trigonal Ru6Rb3Se2S4 [P3m1] by ML-r2SCAN, quasi-harmonic to first order -> mean linear thermal expansion coefficient at 300 K from r2SCAN 15.5 ppm/°C
triclinic GaBe24Sb9O46 [P-1] by ML-r²SCAN -> average linear thermal expansion coefficient at 300 K 4.0 ppm/°C